Properties predicted by machine learning for possibly hypothetical materials (not simulated directly)

[ML-r2SCAN] amorphous Fe52Nb40Ta8 (remark: a learned potential made the glass): formation energy = 0.18 eV/atom
[ML-r2SCAN+rVV10] amorphous N oxynitride with 83% N (remark: a learned potential made the glass): formation energy = -0.59 eV/atom